Machine-learning estimates, not calculations

At the surrogate r2SCAN+rVV10 level, a ThIr5(0001) [P6/mmm]/barium hydride chloride (001) [P4/nmm] junction (remark: this method failed a lab check: work of separation) shows a work of interfacial separation of 0.83 J m-2. At the surrogate r2SCAN+rVV10 level, R-3m BaTiF6(01-12) on Fm-3m TbN(100) shows a work of interfacial separation of 0.88 J m-2. According to surrogate r2SCAN+rVV10, a neodymium monotelluride (100) [Fm-3m]/zinc chloride (110) [Pna2_1] junction (remark: this method failed a lab check: work of separation) has a work of interfacial separation of 0.77 J m-2. According to surrogate r2SCAN+rVV10, P21/c LaTaO4(100) on P42/mnm SnO2(100) has a work of interfacial separation of 0.92 J m-2. According to surrogate r2SCAN+rVV10, P213 PtAl(111) on P63/mmc MoTe2(0001) (remark: this method failed a lab check: work of separation) has a work of interfacial separation of 1.24 J m-2. At the surrogate r2SCAN+rVV10 level, an actinium dihydride (111) [Fm-3m]/pentatitanium trisilicide (0001) [P6_3/mcm] junction shows a work of interfacial separation of 2.44 J m-2. At the surrogate r2SCAN+rVV10 level, an ErMg(110) [Pm-3m]/indium niobate (110) [P2/c] junction (remark: this method failed a lab check: work of separation) shows a work of interfacial separation of 3.24 J m-2. According to surrogate r2SCAN+rVV10, Fm-3m Al(111) on Pnma CaTiO3(100) (remark: this method failed a lab check: work of separation) has a work of interfacial separation of 1.13 J m-2.